- amorphous SiTiAlOxNy (Si:Ti:Al = 74:22:4, O:N = 63:37): ML-DFT-r2SCAN (remark: a learned potential made the glass) predicted bandgap energy with band tails included 1.94 eV
- cubic Ag10Ir4Mg11Zn in F-43m, No. 216: ML-DFT-r2SCAN B0 97 GPa
- Mn3FeGe2 in Ibam: ML-DFT-r2SCAN electron-phonon resistivity at 300 K 83 micro-ohm cm
- BaSeO3 in P21/m, interstitial O, in the growth that favours it most: ML-r²SCAN with HSE06 band edges (remark: further charges may be stable) formation energy ΔEf with the Fermi level at the center of the bandgap 1.83 eV
- Y2Ag3BiS6 in C2/m, (20-1) surface: ML-RPBE RPBE ΔE_ads(*C) 4.59 eV
- tetragonal La2NSb2Sc2 in I4/mmm, No. 139: ML-DFT-r2SCAN shear modulus 42.6 GPa
- orthorhombic Be3H3P4 in Cmc21, No. 36: ML-HSEsol electronic contribution to the dielectric constant 5.69
- monoclinic C13H17NO4S in P21, No. 4: ML-r²SCAN and r²SCAN+rVV10 static k value 3.67